Surrogate-model predictions.

Q: What does ML-r2SCAN+rVV10 give for Cs$_3$Rb$_3$Fe$_2$Se$_6$ in Cmce?
A: The E$_{form}$ is -1.14 eV per atom.